Approximate values from a learned model for possibly hypothetical materials.

Calculations on Lu8Ga3IrTa3AsO28 [P1] with ML-HSE yield a ΔHf of -2.8 eV/atom.